Estimated by a model fitted to DFT

When the ZrIr3(111)/KAgO(101) interface is calculated with ML-estimated r2SCAN+rVV10 (remark: this method failed a lab check: work of separation), the work of separation is 1.7 J/m².

We ran ML-estimated r2SCAN+rVV10 on the gallium germanium telluride (0001)/magnesium iodide (0001) interface and found that its work of separation is 0.2 J/m².

When the Sc5Si3(10-10)/SrNbO3(100) interface is calculated with ML-estimated r2SCAN+rVV10, the work of separation is 2.2 J/m².

When the cubic carbon(100)/cubic boron nitride (110) interface is calculated with ML-estimated r2SCAN+rVV10, the work of separation is 3.7 J/m².

When the barium sulfide (100)/strontium disulfide (001) interface is calculated with ML-estimated r2SCAN+rVV10, the work of separation is 0.4 J/m².

When the aluminum(110)/manganese selenide (100) interface is calculated with ML-estimated r2SCAN+rVV10 (remark: this method failed a lab check: work of separation), the work of separation is 0.9 J/m².

When a bismuth(0001)/scheelite-type calcium tungstate (112) stack is calculated with ML-estimated r2SCAN+rVV10 (remark: this method failed a lab check: a work of adhesion's change between two substrates), the work of separation is 0.4 J/m².

When the Hf3Ge2(110)/sodium lutetium sulfide (0001) interface is calculated with ML-estimated r2SCAN+rVV10 (remark: this method failed a lab check: work of separation), the work of separation is 0.8 J/m².

When I41/a CaWO4(101) on P63/mmc LiO(0001) is calculated with ML-estimated r2SCAN+rVV10, the work of separation is 1.2 J/m².

When the tantalum diantimonide (20-1)/HfSiS(001) interface is calculated with ML-estimated r2SCAN+rVV10, the work of separation is 0.4 J/m².

When the rhodium silicide (111)/Co2AlSi2(0001) interface is calculated with ML-estimated r2SCAN+rVV10, the work of separation is 4.2 J/m².

We ran ML-estimated r2SCAN+rVV10 on the strontium molybdate (001)/AlGa3N4(010) [wurtzite (11-20)] interface and found that its work of separation is 1.7 J/m².

When the Hf2Ge(101)/YMg(110) interface is calculated with ML-estimated r2SCAN+rVV10, the work of separation is 2.4 J/m².

We ran ML-estimated r2SCAN+rVV10 on the iron(110)/yttrium tantalate (11-1) interface (remark: this method failed a lab check: work of separation) and found that its work of separation is 1.4 J/m².

When the tungsten ditelluride (001)/Ca3VN3(001) interface is calculated with ML-estimated r2SCAN+rVV10 (remark: this method failed a lab check: work of separation), the work of separation is 0.9 J/m².

When Fm-3m Rh2P(111) on I41/a CaZnF4(112) is calculated with ML-estimated r2SCAN+rVV10 (remark: this method failed a lab check: work of separation), the work of separation is 0.8 J/m².

We ran ML-estimated r2SCAN+rVV10 on Im-3m Nb(100) on P-62m TaN(11-20) and found that its work of separation is 3.9 J/m².

When the niobium disilicide (0001)/hafnium disulfide (0001) interface is calculated with ML-estimated r2SCAN+rVV10 (remark: this method failed a lab check: work of separation), the work of separation is 0.8 J/m².

When the copper(100)/sodium lutetium sulfide (10-14) interface is calculated with ML-estimated r2SCAN+rVV10 (remark: this method failed a lab check: work of separation), the work of separation is 1.1 J/m².

We ran ML-estimated r2SCAN+rVV10 on the TmAu(110)/lanthanum lutetium oxide (001) interface (remark: this method failed a lab check: work of separation) and found that its work of separation is 2 J/m².

When the platinum(100)/BaPdS2(110) interface is calculated with ML-estimated r2SCAN+rVV10 (remark: this method failed a lab check: work of separation), the work of separation is 1.7 J/m².

When the SrSn(010)/thorium dioxide (111) interface is calculated with ML-estimated r2SCAN+rVV10 (remark: this method failed a lab check: work of separation), the work of separation is 0.6 J/m².

When I4/mmm MoSi2(110) on P63/mmc Nb2GaC(0001) is calculated with ML-estimated r2SCAN+rVV10, the work of separation is 4.9 J/m².

We ran ML-estimated r2SCAN+rVV10 on the ruthenium(0001)/Ti3InN(100) interface and found that its work of separation is 4.5 J/m².

We ran ML-estimated r2SCAN+rVV10 on the tantalum(111)/tantalum phosphide (001) interface and found that its work of separation is 5 J/m².

When Pnma Pt3Ge2(101) on P-3m1 CaI2(0001) is calculated with ML-estimated r2SCAN+rVV10 (remark: this method failed a lab check: work of separation), the work of separation is 0.3 J/m².

We ran ML-estimated r2SCAN+rVV10 on an aluminum(001)/fluorite-type ceria(110) stack (remark: this method failed a lab check: a work of adhesion's change between two substrates) and found that its work of separation is 1.7 J/m².

We ran ML-estimated r2SCAN+rVV10 on the TaRu(101)/iron(II) fluoride (001) interface (remark: this method failed a lab check: work of separation) and found that its work of separation is 2.7 J/m².

We ran ML-estimated r2SCAN+rVV10 on the SrSn(111)/trinickel phosphide (110) interface and found that its work of separation is 1.7 J/m².

When the PtAl(110)/hexagonal niobium nitride (10-10) interface is calculated with ML-estimated r2SCAN+rVV10, the work of separation is 2 J/m².

When a thallium(0001)/Ca-terminated orthorhombic perovskite-type calcium zirconate (010) stack is calculated with ML-estimated r2SCAN+rVV10 (remark: this method failed a lab check: a work of adhesion's change between two substrates), the work of separation is 0.6 J/m².

We ran ML-estimated r2SCAN+rVV10 on Pm-3m TmMg(100) on Pm-3m Ni3Si(100) and found that its work of separation is 3.9 J/m².